Q: What does ML-r2SCAN+rVV10 with HSE06 band edges give for a TiS₂ contact to single-layer HfSe₂ (remark: this method failed a lab check)?
A: The electron barrier is 1.03 eV.

Q: What does ML-r2SCAN+rVV10 with HSE06 band edges give for a Ru(0001) contact to single-layer phosphorene (remark: this method failed a lab check)?
A: The electron barrier is 0.51 eV.

Q: What does ML-r2SCAN+rVV10 with HSE06 band edges give for an Ag(110) contact to single-layer GeSe (remark: this method failed a lab check)?
A: The electron barrier is 0.74 eV.

Task: estimate the ML-r2SCAN+rVV10 with HSE06 band edges result for monolayer SnSe2 on TaSe2 (remark: this method failed a lab check).
Answer: electron barrier 0.52 eV

Q: What does ML-r2SCAN+rVV10 with HSE06 band edges give for a Cu(100) contact to single-layer ZrS₃ (remark: this method failed a lab check)?
A: The electron barrier is 0.25 eV.

Q: What does ML-r2SCAN+rVV10 with HSE06 band edges give for a Cu(110) contact to single-layer SnSe₂ (remark: this method failed a lab check)?
A: The electron barrier is 0.22 eV.

Q: What does ML-r2SCAN+rVV10 with HSE06 band edges give for a HfSiS contact to single-layer GeS (remark: this method failed a lab check)?
A: The electron barrier is 1.54 eV.

Q: What does ML-r2SCAN+rVV10 with HSE06 band edges give for monolayer α-In2Se3 (tetrahedral In down) on HfN(100) (remark: this method failed a lab check)?
A: The electron barrier is 0.02 eV.

Task: estimate the ML-r2SCAN+rVV10 with HSE06 band edges result for an AuIn₂(111) contact to single-layer Bi₂Te₃ (remark: this method failed a lab check).
Answer: electron barrier -0.75 eV

Q: What does ML-r2SCAN+rVV10 with HSE06 band edges give for a Ti₃C₂Cl₂ contact to single-layer InSe (remark: this method failed a lab check)?
A: The electron barrier is 0.56 eV.

Task: estimate the ML-r2SCAN+rVV10 with HSE06 band edges result for an Y(0001) contact to single-layer MoSSe (S side down) (remark: this method failed a lab check).
Answer: electron barrier 0.57 eV

Q: What does ML-r2SCAN+rVV10 with HSE06 band edges give for a PtTe contact to single-layer HfSe₂ (remark: this method failed a lab check)?
A: The electron barrier is 0.26 eV.

Task: estimate the ML-r2SCAN+rVV10 with HSE06 band edges result for a Co(0001) contact to single-layer Bi₂Se₃ (remark: this method failed a lab check).
Answer: electron barrier -0.80 eV

Q: What does ML-r2SCAN+rVV10 with HSE06 band edges give for a Td-MoTe₂ contact to single-layer WSi₂N₄ (remark: this method failed a lab check)?
A: The electron barrier is 1.68 eV.

Q: What does ML-r2SCAN+rVV10 with HSE06 band edges give for a Ta(110) contact to single-layer SnSe (remark: this method failed a lab check)?
A: The electron barrier is 0.81 eV.

Q: What does ML-r2SCAN+rVV10 with HSE06 band edges give for a Sn(100) contact to single-layer PdSe₂ (remark: this method failed a lab check)?
A: The electron barrier is 0.69 eV.

Task: estimate the ML-r2SCAN+rVV10 with HSE06 band edges result for a Sc(101̄0) contact to single-layer SnSe₂ (remark: this method failed a lab check).
Answer: electron barrier 0.27 eV

Task: estimate the ML-r2SCAN+rVV10 with HSE06 band edges result for a Mg(0001) contact to single-layer PtS₂ (remark: this method failed a lab check).
Answer: electron barrier 1.24 eV

Q: What does ML-r2SCAN+rVV10 with HSE06 band edges give for monolayer PtTe2 on V(110) (remark: this method failed a lab check)?
A: The electron barrier is 1.06 eV.

Task: estimate the ML-r2SCAN+rVV10 with HSE06 band edges result for monolayer MoSi2N4 on Pb(100) (remark: this method failed a lab check).
Answer: electron barrier 0.20 eV

Task: estimate the ML-r2SCAN+rVV10 with HSE06 band edges result for a PdTe₂ contact to single-layer MoS₂ (remark: this method failed a lab check).
Answer: electron barrier 0.65 eV

Q: What does ML-r2SCAN+rVV10 with HSE06 band edges give for an Ir(110) contact to single-layer BiOBr (remark: this method failed a lab check)?
A: The electron barrier is -0.42 eV.

Q: What does ML-r2SCAN+rVV10 with HSE06 band edges give for monolayer BiOBr on graphite (remark: this method failed a lab check)?
A: The electron barrier is -0.17 eV.

Task: estimate the ML-r2SCAN+rVV10 with HSE06 band edges result for a RuO₂(110) contact to single-layer SnO (remark: this method failed a lab check).
Answer: electron barrier 2.32 eV

Task: estimate the ML-r2SCAN+rVV10 with HSE06 band edges result for monolayer TiS3 on In(101) (remark: this method failed a lab check).
Answer: electron barrier 0.18 eV

Q: What does ML-r2SCAN+rVV10 with HSE06 band edges give for a Cd(101̄0) contact to single-layer GeSe (remark: this method failed a lab check)?
A: The electron barrier is 0.76 eV.

Q: What does ML-r2SCAN+rVV10 with HSE06 band edges give for a RhTe₂ contact to single-layer BiOI (remark: this method failed a lab check)?
A: The electron barrier is 0.19 eV.

Task: estimate the ML-r2SCAN+rVV10 with HSE06 band edges result for a ZrN(100) contact to single-layer phosphorene (remark: this method failed a lab check).
Answer: electron barrier 0.12 eV

Task: estimate the ML-r2SCAN+rVV10 with HSE06 band edges result for an Al(100) contact to single-layer MoSSe (Se side down) (remark: this method failed a lab check).
Answer: electron barrier 0.85 eV

Q: What does ML-r2SCAN+rVV10 with HSE06 band edges give for a Cd(0001) contact to single-layer PtS₂ (remark: this method failed a lab check)?
A: The electron barrier is 0.62 eV.

Task: estimate the ML-r2SCAN+rVV10 with HSE06 band edges result for a Sc(101̄0) contact to single-layer WSe₂ (remark: this method failed a lab check).
Answer: electron barrier 0.85 eV

Task: estimate the ML-r2SCAN+rVV10 with HSE06 band edges result for a NiTe₂ contact to single-layer MoSe₂ (remark: this method failed a lab check).
Answer: electron barrier 0.80 eV